Output of a DFT surrogate for materials that may not exist (not simulated directly).

Crystal & Space group & Theory & E$_{f}$ [eV/atom] \\
\hline
Sc3TaNb24Zn4 & Fm-3m & ML-r2SCAN meta-GGA & 0.01 \\
Al$_{3}$Ga$_{9}$In$_{2}$Ta$_{2}$Zn & #10 & ML-r2SCAN meta-GGA & -0.06 \\
Mn$_{4}$NbZr & #216 & ML-r2SCAN meta-GGA & -0.03 \\
Mg23Ir20 & R-3m & ML-r2SCAN meta-GGA & -0.31 \\